Predictions of a model fitted to DFT for possibly hypothetical materials (not calculations).

With ML-r2SCAN, we obtain for Nb5Al3As in P63/mcm a ΔH_f of -0.49 eV atom⁻¹.